Estimates for ideal, clean interfaces

| crystal | method | remark | work of interfacial separation [J m⁻²] |
|---|---|---|---|
| orthorhombic ScGe2(010) on top of hexagonal GaN(11-20) | ML-r2SCAN+rVV10 | this method failed a lab check: work of separation | 3.08 |
| monoclinic Hf2Te(001) on top of cubic CuCl(100) | ML-r2SCAN+rVV10 | this method failed a lab check: work of separation | 0.97 |
| β-W(110) on top of hexagonal LaZn5(11-21) | ML-r2SCAN+rVV10 | - | 3.37 |
| tetragonal Co2B(110) on top of cubic ZrO2(111) | ML-r2SCAN+rVV10 | this method failed a lab check: work of separation | 1.86 |
| fcc Cu(100) on top of CdSb-type ZnAs(001) | ML-r2SCAN+rVV10 | this method failed a lab check: work of separation | 1.8 |
| cubic YSe(100) on top of cubic YZn(100) | ML-r2SCAN+rVV10 | - | 1.34 |
| tetragonal FePt(101) on top of tetragonal Ba4Sb2O(101) | ML-r2SCAN+rVV10 | this method failed a lab check: work of separation | 1.47 |
| cubic ScB12(110) on top of tetragonal ZnF2(100) | ML-r2SCAN+rVV10 | this method failed a lab check: work of separation | 2.06 |